Properties predicted by machine learning for possibly hypothetical materials (not calculations)

Task: estimate the ML-r2SCAN result for the (1 0 0) surface of Ca12Zn6Al (Im-3, cubic).
Answer: work function 2.9 eV

Q: What does ML-r2SCAN+rVV10 give for amorphous Y88Si7C5 oxide (remark: a learned potential made the glass)?
A: The Young's modulus is 110 GPa.

Task: estimate the ML-r2SCAN+rVV10 result for C7H4O4In (P21/c, monoclinic).
Answer: electron effective mass 5 electron masses

Q: What does ML-r2SCAN+rVV10 with HSE06 band edges give for Cmcm TiSi2(010) on I-4 BPO4(100) (remark: this method failed a lab check)?
A: The electron barrier is 3.3 eV.